Surrogate-model predictions

1. HfZrO₄ (space group Pc), zinc–tantalum defect pair (ZnHf–TaHf), an ordered alloy: surrogate HSE06 (remark: shallow levels aren't counted) (1−/2−) level relative to the valence band maximum 5.03 eV
2. rutile TiO2 (space group P42/mnm), In on Ti's site next to Nb on Ti's site: ML-predicted HSE06 binding energy of the complex (> 0 is attractive) for neutral defects 2.91 eV
3. theta-Al₂O₃, cobalt–arsenic defect pair (Coᵢ–As_O): estimated HSE06 binding energy of the complex (> 0 is attractive) for neutral defects 3.42 eV
4. monoclinic HfO₂ (space group P2₁/c), chromium–tellurium defect pair (Crᵢ–Te_O): ML-HSE06 binding energy of the complex (> 0 is attractive) for Fermi level at the host's own trapped hole's level -4.69 eV
5. diamond cubic Si (space group Fd-3m), Ga on Si's site next to Se on Si's site: ML-estimated HSE06 (remark: shallow levels aren't counted) (1+/0) level's depth below the conduction band minimum 0.17 eV
6. B3 AlAs, magnesium–chlorine defect pair (MgAl–ClAs): ML-HSE06 (remark: shallow levels aren't counted) (0/1−) level relative to the valence band maximum 1.77 eV
7. 4H-SiC (space group P6₃mc), vacancy–gold defect pair (VC–AuC): surrogate HSE06 (remark: shallow levels aren't counted) (1+/0) level's depth below the conduction band minimum 1.61 eV
8. monoclinic ZrO₂ (space group P2₁/c), tungsten–carbon defect pair (WZr–CO): estimated HSE06 (remark: shallow levels aren't counted) (6+/4+) level relative to the valence band maximum 2.24 eV
9. rutile SnO₂ (space group P4₂/mnm), carbon–carbon defect pair (Cᵢ–C_Sn): ML-predicted HSE06 binding energy of the complex (> 0 is attractive) for EF at the CBM 3.46 eV
10. beta-Ga₂O₃ (space group C2/m), manganese–sulfur defect pair (Mnᵢ–S_O): surrogate HSE06 binding energy of the complex (> 0 is attractive) for S_O⁰ + Mnᵢ⁰ ⇌ (S_O-Mnᵢ)⁰ 0.01 eV
11. zinc-blende GaSb (space group F-43m), iron–cobalt defect pair (Feᵢ–Coᵢ): ML-estimated HSE06 binding energy of the complex (> 0 is attractive) for Coᵢ¹⁺ + Feᵢ⁰ ⇌ (Coᵢ-Feᵢ)¹⁺ 0.2 eV
12. Mo (space group Im-3m), oxygen–vacancy pair moving on the molybdenum sublattice, bcc: ML-estimated r²SCAN migration barrier 1.3 eV